Estimates, from a fitted model

Columns: ML-estimated ΔH_f [eV/atom]; ML-estimated Debye temperature [kelvin]
Ru₂Nb₃: -0.23 360
Ag2Mo2S7 (P-1): -0.44 200
Si₃Li₁₂C₂O₁₄: -2.5 650
ScGaP2: -0.9 360
LuKO₂ (R3̄m, #166): -3.1 390
Y₃SbO₇: -3.3 530
Na₁₇Ge₄: -0.17 240
Co₂GaNd: -0.39 280
Eu₃ClO₄: -3.3 320
TbSF5: -3.0 260
K6F4O2: -2.3 310
copper(II) iodide: -0.23 130
Ru₅Ge₃: -0.20 350
BIr: -0.23 310
S₂F: -0.66 190
BAl₃: -0.07 550
NaH₂BrO: -1.4 260
SrCe₀.₉₅Y₀.₀₅S₂.₉₇₅ (Pnma, #62): -2.3 270
LaSeI: -2.1 170
Zn₀.₅Hg₀.₅Te: -0.36 170
TaGeCo: -0.45 410
ScYbO₃: -3.8 500
Mn₃Al₂Ge₃O₁₂: -2.4 610
Cd₃Ni₂Al: -0.23 290
Mn₃K₁₂PBr₂₃: -1.6 150
CoSrS₃ (Pnma, #62): -1.2 300
La3Dy3Ru2S13: -1.9 290
Co₀.₉₈Fe₀.₀₂S₀.₈₉: -0.51 430
beryllium phosphide: -0.49 750
BaEu2SeO7: -2.7 320
MnI14: -0.13 99
Sr₂O₃: -2.5 390